Crystal  Space group  System  Functional  Remark  Result
Ac3AsS  Pnma  (001) surface  ML-RPBE  -  adsorption energy of H by RPBE -0.78 eV
Mg3 O6 Os1  Ia-3  -  ML-r2SCAN meta-GGA  -  bulk modulus 155 GPa
As1 Fe1 Ni2 O6  R3  (0001) surface plane  ML-r2SCAN meta-GGA  -  surface energy 1.09 J/m²
melt-quenched amorphous SiO2-B2O3-Na2O (25.7 mol% B2O3 and 17.1 mol% Na2O, balance SiO2)  -  -  ML-r²SCAN+rVV10  a learned potential made the glass  density 2.18 g/cm³
BN(0001) (layered boron nitride type)–Ti(0001) interface  -  -  ML-r²SCAN+rVV10  this method failed a lab check  work of separation 1.19 J/m²
Fm-3m HfC(100) on Fm-3m Al(100)  -  -  ML-r²SCAN+rVV10  this method failed a lab check  work of separation 2.05 J/m²
P63/mmc TaS2(0001)/Fm-3m BaTe(100) Schottky contact  -  -  ML-r²SCAN+rVV10 with HSE06 band edges  this method failed a lab check  electron barrier 2.03 eV
amorphous Sb70Te30  -  -  ML-r²SCAN+rVV10  a learned potential made the glass  formation energy 0.07 eV/atom
NaTaO3–K0.5Ag0.5Nb0.5Sb0.5O3 heterointerface, pseudomorphic on SrTiO3(001)  -  -  an ML model of a dielectric-dependent hybrid+SOC  this method failed a lab check  hole barrier from the first layer into the second -0.42 eV
Ca3 P4 Sn2  P21/c  -  ML-r2SCAN meta-GGA  -  hole mass 0.62 m_e
Sr3BiO5  P21/m  Bi on Sr's site, in the growth that favours it most  ML-r²SCAN with HSE06 band edges  further charges may be stable  formation energy with Fermi level in mid gap 0.52 eV
H1 Pt10 Sr2  Cmm2  -  ML-r2SCAN meta-GGA  -  shear modulus 70 GPa